ZnV2O6 [Pbcn], Co on Zn's site by ML-HSE06 (remark: further charges may be stable) → transition level ε(+1/0) measured from the VBM 1.1 eV
CdMg₂TeS₂ [Cm, no. 8], V(S) by ML-r²SCAN+rVV10 with HSE06 band edges (remark: further charges may be stable) → transition level ε(+1/0) measured from the VBM 0.9 eV
SnGe3O8 [Immm], Ti on Sn's site by ML-DD-RSH-CAM (remark: further charges may be stable) → transition level ε(+1/0) measured from the VBM 1.1 eV
BaIn2O4 [Pnma], Ba on In's site by ML-HSE06 (remark: further charges may be stable) → transition level ε(+1/0) measured from the VBM 0.5 eV
BiB₃O₆ [P2₁/c, no. 14], Ge(B) by ML-r²SCAN with HSE06 band edges (remark: further charges may be stable) → transition level ε(+1/0) measured from the VBM 3.6 eV
TaFeO₄ [C2/m, no. 12], Ta(Fe) by ML-r²SCAN with HSE06 band edges (remark: further charges may be stable) → transition level ε(+1/0) measured from the VBM 3.5 eV
CdS [P6₃mc, no. 186], Cdᵢ by ML-DD-RSH-CAM (remark: further charges may be stable) → transition level ε(+1/0) measured from the VBM 2.6 eV
HfSiO₄ [F4̄3m, no. 216], V(O) by ML-HSE06 (remark: further charges may be stable) → transition level ε(+1/0) measured from the VBM 2.5 eV
ordered Mg₀.₇₅Hg₀.₂₅Te [P4̄3m, no. 215], Sm(Hg) by ML-r²SCAN+rVV10 with HSE06 band edges (remark: further charges may be stable; 4f levels left out) → transition level ε(+1/0) measured from the VBM 2.0 eV
ordered Sc₀.₂₅Al₀.₇₅N [Cm, no. 8], P(N) by ML-HSE06 (remark: further charges may be stable) → transition level ε(+1/0) measured from the VBM 1.0 eV
Ho₂S₃ [Pnma, no. 62], In(Ho) by ML-HSE06 (remark: further charges may be stable; 4f levels left out) → transition level ε(+1/0) measured from the VBM 0.1 eV
In4C2SeS [I-4], Se vacancy by ML-r²SCAN with HSE06 band edges (remark: further charges may be stable) → transition level ε(+1/0) measured from the VBM 0.9 eV
BeZn₂O₃ [Imm2, no. 44], Nd(Zn) by ML-HSE06 (remark: further charges may be stable; 4f levels left out) → transition level ε(+1/0) measured from the VBM 3.6 eV
c-BN, Hᵢ by ML-PBE0 (remark: further charges may be stable) → transition level ε(+1/0) measured from the VBM 4.0 eV
Li3VSe4 [P-43m], Br on Se's site by ML-HSE06 (remark: further charges may be stable) → transition level ε(+1/0) measured from the VBM 0.8 eV
MgSeO₃ [Pnma, no. 62], Eu(Mg) by ML-r²SCAN with HSE06 band edges (remark: further charges may be stable) → transition level ε(+1/0) measured from the VBM 2.4 eV
K₂GeSe₃ [P1̄, no. 2], P(Ge) by ML-HSE06 (remark: further charges may be stable) → transition level ε(+1/0) measured from the VBM 1.5 eV
NiTiO3 [R3c], Co on Ni's site by ML-HSE06 (remark: further charges may be stable) → transition level ε(+1/0) measured from the VBM 1.5 eV
Ca2InPN4 [I-4], N vacancy by ML-HSE06 (remark: further charges may be stable) → transition level ε(+1/0) measured from the VBM 2.4 eV
C₁₀H₁₄Cu₂Br₂N₄S₂ [P2₁/c, no. 14], V(Br) by ML-DD-RSH-CAM (remark: further charges may be stable) → transition level ε(+1/0) measured from the VBM 3.2 eV
ordered AgIn₀.₅Al₀.₅O₂ [P3̄m1, no. 164], F(O) by ML-HSE06 (remark: further charges may be stable) → transition level ε(+1/0) measured from the VBM 2.0 eV
Pb₆SiO₈ [P31c, no. 159], Pb(Si) by ML-DD-RSH-CAM (remark: further charges may be stable) → transition level ε(+1/0) measured from the VBM 0.9 eV
VK₃O₃S [P2₁/m, no. 11], Co(V) by ML-r²SCAN with HSE06 band edges (remark: further charges may be stable) → transition level ε(+1/0) measured from the VBM 1.1 eV
BiGaO3 [R3c], interstitial Ga by ML-DD-RSH-CAM (remark: further charges may be stable) → transition level ε(+1/0) measured from the VBM 4.2 eV